Estimated by a model fitted to DFT

[estimated HSE06] 4H-SiC, nearest-neighbour configuration of Ge on the Si sublattice and a single Cr interstitial: complex binding energy, Ge_Si(0) + Cr_i(-1) → Ge_Si–Cr_i(-1) = -0.02 eV
[surrogate HSE06] orthorhombic Si2N2O, Li_Si-Y_Si complex: association energy for Li_Si(0) + Y_Si(0) → Li_Si–Y_Si(0) = 1.84 eV
[ML-estimated HSE06] 2H-WS2 (P63/mmc), Mn interstitial beside the S vacancy: binding energy for E_F pinned at mid-gap = 1.94 eV
[surrogate HSE06] β-Ga2O3 (C2/m), complex of a strontium atom occupying a gallium site and a chromium atom at an interstitial site (remark: shallow levels aren't counted): ε(+3/+2) above the valence band maximum = 0.24 eV
[ML-HSE06] diamond cubic Si, Au on Si's site next to Na on Si's site: reaction energy gain for Au_Si(-1) + Na_Si(-1) → Au_Si–Na_Si(-2) = 1.62 eV
[surrogate HSE06] polar orthorhombic HfO2, complex of one Al atom in place of a host Hf atom and Sn at a site normally held by Hf at nearest-neighbour separation: binding energy (positive if they attract) (Al_Hf(-1) + Sn_Hf(0) → Al_Hf–Sn_Hf(-1)) = 0.18 eV
[ML-HSE06] Al2O3 (R-3c), Cu migration by the interstitial mechanism, corundum, charge 0: activation energy for migration = 1.48 eV
[estimated HSE06] bulk 2H-WSe2, H_i defect as a nearest neighbour of a single Mn interstitial: binding energy (attraction positive) for H_i(+1) + Mn_i(+2) → H_i–Mn_i(+3) = -0.59 eV
[ML-r2SCAN] Ge (Fd-3m), vacancy-mediated Sn_Ge (V_Ge partner) in charge state -2, diamond-cubic: migration energy = 1.15 eV
[ML-estimated r2SCAN] wurtzite ZnO, interstitial Cr atom in the 0 charge state: hopping barrier for long-range diffusion = 0.95 eV
[ML-HSE06] wurtzite GaN, Fe interstitial next to a Ga atom at an interstitial site (remark: shallow levels aren't counted): +5/+4 thermodynamic level (from VBM) = 0.09 eV
[surrogate HSE06] wurtzite AlN, interstitial Mn and a single Sc atom replacing Al side by side: binding energy (positive if they attract) (Sc_Al(0) + Mn_i(-1) → Sc_Al–Mn_i(-1)) = 0.65 eV
[estimated HSE06] argutite (GeO2), Ga on Ge's site next to interstitial Fe (remark: shallow levels aren't counted): transition level above valence band (+1/0) = 2.49 eV
[ML-predicted HSE06] bixbyite In2O3, Be atom occupying an In site next to Si on the In site: binding energy with pair and constituents neutral = 2.1 eV
[ML-estimated HSE06] HfZrO4 (Pc), single Sc atom replacing Hf paired with substitutional Ga on the Hf site at nearest-neighbour distance, an ordered alloy (remark: shallow levels aren't counted): transition level below conduction band (0/-2) = 4.34 eV
[ML-predicted HSE06] monoclinic ZrO2, nearest-neighbor pair of interstitial oxygen and carbon at an oxygen site (remark: shallow levels aren't counted): thermodynamic 0/-2 level above the valence band = 3.73 eV
[surrogate HSE06] α-quartz SiO2 (P3221), Cr_i-Cr_i complex: binding energy for Cr_i(0) + Cr_i(0) → Cr_i–Cr_i(0) = 1.25 eV
[ML-predicted HSE06] zinc-blende GaAs, first-neighbour pair formed by a single Nb atom replacing Ga and a vacancy left by a missing Ga atom (remark: shallow levels aren't counted): transition level above valence band (0/-1) = 0.25 eV
[ML-estimated HSE06] CuAu-type InGaAs2, complex of Al on the Ga site and Cd replacing an In atom, an ordered alloy: equilibrium binding energy at mid-gap = -0.02 eV
[ML-predicted HSE06] hafnon, HfSiO4, substitutional Te on the O site paired with Al substituting for Hf at nearest-neighbour distance: pair binding energy for a Fermi level at the valence band's top = 2.88 eV
[surrogate HSE06] SiGe, ordered as zinc blende (the real alloy is random), O_Si-C_i complex: binding energy (positive if they attract) (O_Si(+1) + C_i(0) → O_Si–C_i(+1)) = 1.99 eV
[ML-HSE06] zinc-blende GaP, single Lu atom replacing Ga in the first coordination shell of Mg substituting for Ga: binding energy of the neutral pair = 0.01 eV
[estimated HSE06] cubic ZnS, one Mg atom in place of a host Zn atom directly beside one H atom in an interstitial position: binding energy in the neutral charge state = 0.08 eV
[surrogate HSE06] CaF2 (Fm-3m), Al at a Ca site next to Sn replacing a Ca atom: binding energy, neutral complex from neutral partners = 1.02 eV
[estimated HSE06] rhombohedral perovskite LaAlO3, Sn_La-Zn_Al complex: binding energy (positive if they attract) (Fermi level at mid-gap) = 0.39 eV
[ML-HSE06] diamond (C), Be on C's site next to interstitial Li: binding energy (positive if they attract) (Be_C(0) + Li_i(+1) → Be_C–Li_i(+1)) = 2.17 eV
[ML-r2SCAN] CoSi2 (Fm-3m), interstitial He atom, fluorite-type: migration enthalpy = 0.32 eV
[ML-estimated HSE06] zircon-type ZrSiO4, interstitial C beside substitutional Nb on the Si sublattice: binding energy of the complex formed via Nb_Si(+1) + C_i(+1) → Nb_Si–C_i(+2) = 0.12 eV
[ML-estimated HSE06] hexagonal La2O3, Fe atom occupying a La site next to Si substituting for La: binding energy (positive if they attract) (Fe_La(-3) + Si_La(-1) → Fe_La–Si_La(-4)) = 0.35 eV
[ML-r2SCAN] CdTe (F-43m), interstitial F atoms, q = -1, zinc-blende: migration energy = 0.91 eV
[ML-HSE06] c-BN, P_B substitutional defect as a nearest neighbour of C occupying one B site: binding energy for C_B(+1) + P_B(0) → C_B–P_B(+1) = 1.06 eV